| compound | space group | case | functional | remark | result |
|---|---|---|---|---|---|
| CaCu₂BTe₄ | No. 121 | - | ML-r²SCAN | - | bulk modulus 49.8 GPa |
| HfZrSe₂O₂ | No. 14 | native hafnium interstitial | ML-r2SCAN with HSE06 band edges | further charges may be stable | transition level above valence band (+1/0) 1.99 eV |